Approximate values from a learned model (not first-principles results).

ML-r²SCAN predicts that Ti11InCu15Au12 in R3 has an intraband plasma energy at the r2SCAN level of 1.9 eV. an ML model of a learned potential predicts that amorphous Sc59Si27Re14 oxide has a density ρ of 3.7 g/cc. ML-r2SCAN+rVV10 with HSE06 band edges gives the Ga(010)–WSe2 monolayer interface (remark: this method failed a lab check) an electron injection barrier of 0.8 eV. ML-r²SCAN gives amorphous Al41La33Si26 oxide (remark: a learned potential made the glass) a static dielectric constant ε0 of 12. ML-r2SCAN+rVV10 with HSE06 band edges gives V3B4(110)/SiC2N4(100), fit 2 (remark: this method failed a lab check) an electron injection barrier of 3.2 eV. ML-r2SCAN+U+rVV10 predicts that TiFe2SiF14 in R32 has an estimated band gap of 3.8 eV. ML-r2SCAN with HSE06's shift gives a-Ge39Sb22Te15Se24 (remark: a learned potential made the glass; this method failed a lab check) an estimated Tauc gap of 0.4 eV. ML-r²SCAN gives Be3Zr2O7 in P-421m an estimated band gap of 4.0 eV. ML-r²SCAN gives a film of Re3Hf on a-SiO2 (remark: a learned potential made the glass; this method failed a lab check) an effective work function of the metal on the dielectric of 3.9 eV. ML-r²SCAN predicts that the (1-10) surface of CaMgV2O7 in P-1 (from the bulk band edges) has an ionization energy of 8.0 eV. ML-r2SCAN+rVV10 predicts that amorphous Si60Ni31Ca9 oxide (remark: a learned potential made the glass) has a tensile modulus of 70 GPa. ML-r2SCAN with HSE06 band edges gives LaGe on a 6H-SiC(000-1) substrate (remark: this method failed a lab check) an electron injection barrier of 2.0 eV. ML-r²SCAN predicts that Ca2MgSeS2(0001) surface in P3m1 (from the bulk band edges) has an ionization energy of 5.6 eV. ML-r²SCAN predicts that Ta4Nb7(100) surface in P-1 has a work function φ of 3.9 eV. ML-r²SCAN predicts that the (201) surface of Y4TlGeTe11 in Cmm2 has a work function φ of 5.0 eV. ML-r²SCAN predicts that Sc5Ru4Ir in P4/mmm has a bulk modulus B of 155 GPa.